Machine-learned estimates follow: all values approximate what the named method would give, and none is a calculation or measurement. Some random noise has been added.

For PtGe₂ on Si (001) with one B atom in an interstitial position at the interface (remark: an idealized interface), we find the estimated DFT-r2SCAN segregation energy per dopant atom to be -2.81 eV.
Turning to Sn (100) in contact with YF₃ (001) across an interface containing 9.2e14 atoms/cm² of F (remark: not checked against measurements), the estimated DFT-r2SCAN work of separation after relaxation amounts to 0.8 J/m2.
Q: What is the estimated DFT-HSE06 binding energy of the complex for neutral pair from neutral constituents (isolated defects minus complex) for a vanadium atom occupying a Ge lattice site complexed with Ta at an interstitial site in zinc blende SiGe (an ordered alloy)? A: 1.89 eV.
With the estimated DFT-HSE06 functional, the E_bind (neutral pair from neutral constituents, positive means attraction) for the Si–O complex (Si(Cu)–O(i)) in cuprite Cu2O works out to 3.0 eV.
Note on a cluster of one Sb and two S substituted next to a vacancy in diamond-cubic germanium (remark: all defects neutral): cumulative binding energy with estimated DFT-HSE06 is 6.4 eV.
In the case of an interface holding S at a dose of 9.6e14 cm^-2 between Sr (111) and Al-terminated Ti₂AlC (0001) (remark: this method has passed no lab check, and failed one on pairs that react), the relaxed separation work (lower of the values for leaving the impurity on the film or on the substrate) from estimated r2SCAN+rVV10 is 0.82 J/m2.
